Estimates, from a fitted model

The room-temperature ML-estimated fundamental gap for Rb2HfBr6 is approximately 3.93 electron volts.
The room-temperature ML-estimated fundamental gap for hexagonal KSBr3 (space group #194) is approximately 2.74 electron volts.
The room-temperature ML-estimated refractive index for Cs0.5Rb1.5PtBr6 is approximately 2.0.
The room-temperature ML-estimated total thermal conductivity for K3Bi2Br6Cl3 is approximately 0.363 W/(m K).
The room-temperature ML-estimated fundamental gap for Cd0.8Hg0.2S is approximately 1.65 electron volts.
The room-temperature ML-estimated melting point for Gd26Os8Pb9 is approximately 2463 K.
The room-temperature ML-estimated energy of formation for TiC0.784N0.196 is approximately -1.17 eV/at..
The room-temperature ML-estimated fundamental gap for ZrSi0.9Ge0.1O4 is approximately 6.85 electron volts.
The room-temperature ML-estimated lattice constant a for cubic IrAuMnAl (#216) is approximately 5.870 ångströms.
The room-temperature ML-estimated total thermal conductivity for Gd2Si2S7 is approximately 0.58 W/(m K).
The room-temperature ML-estimated fundamental gap for BaAgBiO3 is approximately 1.75 electron volts.
The room-temperature ML-estimated refractive index for RbSi2InO6 is approximately 1.7.
The room-temperature ML-estimated fundamental gap for YSnAgS4 is approximately 1.43 electron volts.
The room-temperature ML-estimated compression modulus for hexagonal Mo2CS [#194] is approximately 190 GPa.
The room-temperature ML-estimated fundamental gap for K2Sc3O8 is approximately 4.37 electron volts.
The room-temperature ML-estimated fundamental gap for BaCs2GeSe4 is approximately 2.55 electron volts.